La4C2I5 [Immm]; ML-r2SCAN+rVV10; width of hyperbolic range: 0.61 eV
Y6Al2In3Fe18Si9 [P-4m2]; ML-r2SCAN; width of hyperbolic range: 0.00 eV
CuTi3S6 [R-3]; ML-r2SCAN; width of hyperbolic range: 0.00 eV
Mg2Rh3Si5 [C2/c]; ML-r2SCAN; width of hyperbolic range: 0.00 eV
Ba4Pt3Zn [R3]; ML-r2SCAN; width of hyperbolic range: 0.00 eV
Sr3AgNi3 [Imm2]; ML-r2SCAN; width of hyperbolic range: 0.00 eV
ScMg3Sb2 [P2/m]; ML-r2SCAN; width of hyperbolic range: 0.00 eV
SrTl2Ga2Co2Ir3 [C2/m]; ML-r2SCAN; width of hyperbolic range: 0.00 eV
La5Tm10Zr15Al8N12 [P2]; ML-r2SCAN; width of hyperbolic range: 0.00 eV
Sr5Os4Pd [P4/mmm]; ML-r2SCAN; width of hyperbolic range: 0.00 eV
Sc2BP [Cmcm]; ML-r2SCAN; width of hyperbolic range: 0.16 eV
Ba2Fe4Sn3Al [P-4m2]; ML-r2SCAN; width of hyperbolic range: 0.00 eV
Pt2ZrSn [P63/mmc]; ML-r2SCAN; width of hyperbolic range: 0.00 eV
SrAu2BiSb [P21/m]; ML-r2SCAN+rVV10; width of hyperbolic range: 0.00 eV
Sr3Cu2As4 [C2/m]; ML-r2SCAN; width of hyperbolic range: 0.00 eV
SrAl2Si [R-3m]; ML-r2SCAN; width of hyperbolic range: 0.03 eV
La4AuTeS2 [P2/m]; ML-r2SCAN; width of hyperbolic range: 0.00 eV
Ta2In3Ni6Pd8 [P-4m2]; ML-r2SCAN; width of hyperbolic range: 0.00 eV
LaY3Au4 [R-3m]; ML-r2SCAN; width of hyperbolic range: 0.00 eV
TaMn3Rh4 [P4/mmm]; ML-r2SCAN; width of hyperbolic range: 0.00 eV
SrGaSiPt2Au2 [P3m1]; ML-r2SCAN; width of hyperbolic range: 0.24 eV
Sc2GaIr2PdPt2 [P1]; ML-r2SCAN; width of hyperbolic range: 0.00 eV
YW2AlN2 [P63/mmc]; ML-r2SCAN; width of hyperbolic range: 0.00 eV
TiZnHf [P-6m2]; ML-r2SCAN; width of hyperbolic range: 0.00 eV
La4Sr3Sn [I4/mmm]; ML-r2SCAN; width of hyperbolic range: 0.00 eV
La2Ge3 [P4/mbm]; ML-r2SCAN; width of hyperbolic range: 0.00 eV
Mg6Ga2Al [P-1]; ML-r2SCAN; width of hyperbolic range: 0.00 eV
CuSn3Zn4 [R-3m]; ML-r2SCAN; width of hyperbolic range: 0.00 eV
Y5Co3 [C2/m]; ML-r2SCAN; width of hyperbolic range: 0.00 eV
ScTi3Zn4 [P4/mmm]; ML-r2SCAN; width of hyperbolic range: 0.00 eV
ScPt4Ti3 [I4/mmm]; ML-r2SCAN; width of hyperbolic range: 0.00 eV
Ba6Ti4Ge3Pd3W2 [P4/mmm]; ML-r2SCAN+rVV10; width of hyperbolic range: 0.00 eV